compound  symmetry  system  theory  remark  result
amorphous Ti89Hf11 oxide  -  -  ML-r2SCAN+rVV10  a learned potential made the glass  density 4.6 g/cm³
TaMnNi3B2W2  No. 65  -  ML-DFT (r2SCAN)  -  bulk modulus 266 GPa
ScSi/ZnTe(001) interface  -  -  ML-DFT (r2SCAN)  -  interface energy 0.0 J/m²
NdNb3S6  C2/m  (10-1) surface  ML-r2SCAN+rVV10  -  surface energy 0.7 J/m2
Ca3Ni4Sn13  Pm-3n  -  ML-r2SCAN+U  -  predicted band gap 0.0 eV
TbAg3Zn2  No. 63  -  ML-DFT (r2SCAN)  -  plasma frequency 4.3 eV
tungsten sulfoselenide  No. 187  substitutional vanadium impurity at the W site, in the growth limit that most favours this defect  ML-r2SCAN+rVV10 with HSE06 band edges  further charges may be stable  formation energy with Fermi level in mid gap -0.1 eV
amorphous HfSiO4–Ag3Co interface  -  -  ML-DFT (r2SCAN)  a learned potential made the glass  unrelaxed work of separation 0.3 J/m²
tetragonal ZnF2(101) grown on tetragonal Ba2HfS4(001)  -  -  ML-r2SCAN+rVV10 with HSE06 band edges  -  valence offset (film less substrate) -2.9 eV
Si0.46B0.3Ti0.17Al0.07O1.815 glass  -  -  ML-r2SCAN with HSE06's shift  a learned potential made the glass; this method failed a lab check  predicted Tauc gap 4.8 eV
Pd/Si(110) interface  -  -  ML-r2SCAN with HSE06 band edges  this method failed a lab check  electron barrier 0.6 eV
Bi4In2Se9  P-3c1  Se vacancy, in the growth that favours it most  ML-r2SCAN+rVV10 with HSE06 band edges  further charges may be stable  formation energy with Fermi level in mid gap 0.6 eV